Estimates for ideal, clean interfaces

the Co$_{2}$Si(001)/BiTaO$_{4}$(010) interface was studied in ML-predicted r2SCAN+rVV10 (remark: this method failed a lab check: work of separation), where its ideal work of separation (W$_{sep}$) equals 0.74 J/m^2.